Na$_{3}$Ta$_{2}$NbO$_{9}$ [R3c] was studied in ML-r2SCAN meta-GGA, where its highest electromechanical coupling constant K² (thickness mode) equals 23.73 %.
Within ML-r2SCAN meta-GGA, Sm$_{2}$Be$_{2}$PdO$_{7}$ [P$\bar{4}$2$_{1}$m] is found to have a highest electromechanical coupling constant K² (thickness mode) of 0.24 %.
Within ML-r2SCAN+U and HSE06, CrV$_{2}$WO$_{6}$ [R3] is found to have a highest electromechanical coupling constant K² (thickness mode) of 0.57 %.
Within ML-r2SCAN and PBEsol+U, HfMgZnO$_{4}$ [I$\bar{4}$] is found to have a highest electromechanical coupling constant K² (thickness mode) of 0.70 %.
LiCoBO3 [P-6] was studied in ML-r2SCAN+U and HSE06, where its highest electromechanical coupling constant K² (thickness mode) equals 0.71 %.
Fe$_{4}$Bi$_{4}$Se$_{3}$SO$_{8}$ [P4mm] was studied in ML-r2SCAN meta-GGA, where its highest electromechanical coupling constant K² (thickness mode) equals 7.71 %.
Within ML-r2SCAN meta-GGA, La$_{4}$Cu$_{4}$O$_{4}$Te$_{3}$S [P4mm] is found to have a highest electromechanical coupling constant K² (thickness mode) of 0.15 %.
Within ML-r2SCAN and HSE06, Mg2VO3(PO4) [Cm] is found to have a highest electromechanical coupling constant K² (thickness mode) of 20.20 %.
SiVO$_{4}$ [Pmn2$_{1}$] was studied in ML-r2SCAN+U and HSE06, where its highest electromechanical coupling constant K² (thickness mode) equals 3.56 %.
Ti2SO7 [Pmn21] was studied in ML-r2SCAN+rVV10 and r2SCAN, where its highest electromechanical coupling constant K² (thickness mode) equals 4.46 %.
TiVO$_{4}$ [Pmn2$_{1}$] was studied in ML-r2SCAN+U and HSE06, where its highest electromechanical coupling constant K² (thickness mode) equals 1.58 %.
Within ML-r2SCAN meta-GGA, TiPdSn [F$\bar{4}$3m] is found to have a highest electromechanical coupling constant K² (thickness mode) of 0.19 %.
RaAu2GeS4 [I222] was studied in ML-r2SCAN+rVV10 and r2SCAN, where its highest electromechanical coupling constant K² (thickness mode) equals 0.22 %.
La$_{3}$ZnGaSe$_{7}$ [P6$_{3}$] was studied in ML-r2SCAN and HSE06, where its highest electromechanical coupling constant K² (thickness mode) equals 14.16 %.
Within ML-r2SCAN meta-GGA, MgTiSb2O6 [P1] is found to have a highest electromechanical coupling constant K² (thickness mode) of 42.94 %.
Within ML-r2SCAN+U and HSE06, Sn2Mo3O8 [P63mc] is found to have a highest electromechanical coupling constant K² (thickness mode) of 5.24 %.
Ti$_{3}$Cu$_{4}$Sb$_{2}$As$_{2}$ [I$\bar{4}$2m] was studied in ML-r2SCAN meta-GGA, where its highest electromechanical coupling constant K² (thickness mode) equals 0.21 %.
Ti$_{3}$SnO$_{8}$ [I$\bar{4}$2m] was studied in ML-r2SCAN meta-GGA, where its highest electromechanical coupling constant K² (thickness mode) equals 3.21 %.
Within ML-r2SCAN meta-GGA, Sr$_{3}$(BO$_{3}$)(PO$_{4}$) [P6$_{3}$mc] is found to have a highest electromechanical coupling constant K² (thickness mode) of 1.79 %.
Cs2Li3Nd4Mn4O16F [I-4] was studied in ML-r2SCAN meta-GGA, where its highest electromechanical coupling constant K² (thickness mode) equals 0.12 %.
Cs$_{3}$MoC$_{9}$F$_{15}$ [P$\bar{4}$] was studied in ML-r2SCAN+rVV10 and r2SCAN, where its highest electromechanical coupling constant K² (thickness mode) equals 1.15 %.
RaMo4O8(SbO4)2 [I-42m] was studied in ML-r2SCAN+U, where its highest electromechanical coupling constant K² (thickness mode) equals 0.29 %.
Within ML-r2SCAN meta-GGA, SrAl$_{2}$As$_{2}$O$_{7}$ [R32] is found to have a highest electromechanical coupling constant K² (thickness mode) of 0.72 %.